Output of a DFT surrogate for possibly hypothetical materials (not simulated directly)

We ran ML-r2SCAN+rVV10 on the 1T-Nb2CS2 homobilayer (remark: this method failed a lab check) and found that its interfacial work of separation is 0.393 J/m².
We ran ML-r2SCAN+rVV10 on Ta2Pd3Se5 (2L) (remark: this method failed a lab check) and found that its interfacial work of separation is 0.363 J/m².
When PdTeS (2L) is calculated with ML-r2SCAN+rVV10 (remark: this method failed a lab check), the interfacial work of separation is 0.546 J/m².
We ran ML-r2SCAN+rVV10 on bilayer FeCaTe4 (remark: this method failed a lab check) and found that its interfacial work of separation is 0.359 J/m².
We ran ML-r2SCAN+rVV10 on ScBiTe3 (2L) (remark: this method failed a lab check) and found that its interfacial work of separation is 0.286 J/m².
We ran ML-r2SCAN+rVV10 on VFe2Te3 (2L) (remark: this method failed a lab check) and found that its interfacial work of separation is 0.329 J/m².
We ran ML-r2SCAN+rVV10 on bilayer In2O5 (remark: this method failed a lab check) and found that its interfacial work of separation is 0.482 J/m².
We ran ML-r2SCAN+rVV10 on Cu2HfS4 (2L) (remark: this method failed a lab check) and found that its interfacial work of separation is 0.360 J/m².
When MoNCl3 (2L) is calculated with ML-r2SCAN+rVV10 (remark: this method failed a lab check), the interfacial work of separation is 0.161 J/m².
We ran ML-r2SCAN+rVV10 on Ta2Te6I (2L) (remark: this method failed a lab check) and found that its interfacial work of separation is 0.319 J/m².
When CoTe2 (2L) is calculated with ML-r2SCAN+rVV10 (remark: this method failed a lab check), the interfacial work of separation is 0.786 J/m².
When TaCoTe2 (2L) is calculated with ML-r2SCAN+rVV10 (remark: this method failed a lab check), the interfacial work of separation is 0.372 J/m².
When bilayer Cu2As4S3Cl2 is calculated with ML-r2SCAN+rVV10 (remark: this method failed a lab check), the interfacial work of separation is 0.351 J/m².
When PbSb2S4 (2L) is calculated with ML-r2SCAN+rVV10 (remark: this method failed a lab check), the interfacial work of separation is 0.290 J/m².
When InICl (2L) is calculated with ML-r2SCAN+rVV10 (remark: this method failed a lab check), the interfacial work of separation is 0.177 J/m².
When bilayer AgCl2Br is calculated with ML-r2SCAN+rVV10 (remark: this method failed a lab check), the interfacial work of separation is 0.236 J/m².